# Learned estimates of DFT results for real and hypothetical materials (not calculations)

1. Nb12WO33 (P1): ML-DFT-r2SCAN bulk modulus 166 GPa
2. RbGdMnS₃ (Cmcm), (0 0 1) surface: ML-r²SCAN+rVV10 surface energy γ 0.59 J/m2
3. amorphous Zr66Si34 oxynitride with 7% N: ML-r²SCAN+rVV10 (remark: a learned potential made the glass) Young's modulus E 114 GPa
4. Ca₂GaPtO₆ (P3̄m1): ML-r²SCAN+U bulk modulus 141 GPa